# Approximate values from a learned model for materials that may not exist (not calculations)

Crystal  Space group  System  Functional  Remark  Result
In4 Ra1 Te7  Pc  neutral In vacancy, In-rich  ML-r²SCAN  -  formation enthalpy 2.2 eV
HfRh on β-Ga2O3(-201)  -  -  ML-r2SCAN with HSE06 band edges  this method failed a lab check  n-type Schottky barrier -0.2 eV
Sb(0001) on PtCoO2(01−12) (delafossite structure)  -  -  ML-r2SCAN+rVV10  this method failed a lab check  W_sep 1.0 J/m2
Pb1 Pt5 Si1  P4/mmm  -  ML-PBEsol + SOC  -  resistivity ρ at 300 K 27 micro-ohm cm